Predictions of a model fitted to DFT for possibly hypothetical materials

Calculations on tetragonal tantalum dioxide (110) on top of tetragonal cadmium diarsenide (110) with ML-r2SCAN+rVV10 (remark: this method failed a lab check) yield a work of separation of 0.9 J/m².
With ML-r2SCAN+rVV10, we obtain for cubic MgAu(100) on top of hexagonal tungsten mononitride (10-10) (remark: this method failed a lab check) a work of separation of 1.7 J/m².
Calculations on R3m MoS2(0001) on P-4m2 Ga2AsP(100) [zincblende (110)] with ML-r2SCAN+rVV10 (remark: this method failed a lab check) yield a work of separation of 0.3 J/m².
Calculations on triclinic CaGe2O5(010) on top of PbFCl-type lanthanum fluorosulfide (001), fit 2 with ML-r2SCAN+rVV10 (remark: this method failed a lab check) yield a work of separation of 0.9 J/m².
With ML-r2SCAN+rVV10, we obtain for cubic calcium fluoride (110) on top of trigonal BaMg2As2(0001) (remark: this method failed a lab check) a work of separation of 0.9 J/m².
With ML-r2SCAN+rVV10, we obtain for NaCl-type ThGe(100) on top of cubic boron nitride (100) (remark: this method failed a lab check) a work of separation of 2.4 J/m².
With ML-r2SCAN+rVV10, we obtain for hexagonal carbon(0001) on top of skutterudite cobalt triantimonide (110) (remark: this method failed a lab check) a work of separation of 0.3 J/m².
Calculations on P63/mmc Hf2S(0001) on Pnma CaI2(100) with ML-r2SCAN+rVV10 (remark: this method failed a lab check) yield a work of separation of 1.0 J/m².
With ML-r2SCAN+rVV10, we obtain for trigonal hafnium disulfide (0001) on top of orthorhombic bismuth metasilicate (100), fit 4 (remark: this method failed a lab check) a work of separation of 0.4 J/m².
With ML-r2SCAN+rVV10, we obtain for orthorhombic titanium monosilicide (001) on top of cubic boron nitride (110) (remark: this method failed a lab check) a work of separation of 1.5 J/m².
Calculations on I-4 Ni3P(100) on Fm-3m Li3Sb(110) with ML-r2SCAN+rVV10 (remark: this method failed a lab check) yield a work of separation of 1.8 J/m².
Calculations on Ibam Ba2ZnSb2(110) on I-42d AgAlS2(110) with ML-r2SCAN+rVV10 (remark: this method failed a lab check) yield a work of separation of 0.7 J/m².
With ML-r2SCAN+rVV10, we obtain for P21 Te2O5(001) on Pm-3m Ca3PN(110) (remark: this method failed a lab check) a work of separation of 1.9 J/m².
With ML-r2SCAN+rVV10, we obtain for Fd-3m La2Zr2O7(110) on Cmc21 Si2N2O(110) (remark: this method failed a lab check) a work of separation of 1.6 J/m².
Calculations on C15 YRh2(111) on top of cubic yttrium phosphide (100) with ML-r2SCAN+rVV10 (remark: this method failed a lab check) yield a work of separation of 2.3 J/m².
Calculations on FeB-type zirconium monogermanide (001) on top of tetragonal barium hydride iodide (001) with ML-r2SCAN+rVV10 (remark: this method failed a lab check) yield a work of separation of 0.5 J/m².